Machine-learning estimates, not calculations

ML-estimated r2SCAN+rVV10 run on CuSe2 (010) on top of Mn5Ge3 (10-10) finished: W_sep = 1.7 J/m2
ML-estimated r2SCAN+rVV10 run on Pnma NiGe(001) on P63/mmc Be(10-10) finished: W_sep = 2.4 J/m2
ML-estimated r2SCAN+rVV10 run on HfC (100) on top of KAlF4 (001) (remark: this method failed a lab check: work of separation) finished: W_sep = 0.2 J/m2
ML-estimated r2SCAN+rVV10 run on RuAl (110) on a TaN-terminated Ta2N (11−21) substrate (remark: this method has passed no lab check, and failed one on pairs that react) finished: W_sep = 4.4 J/m2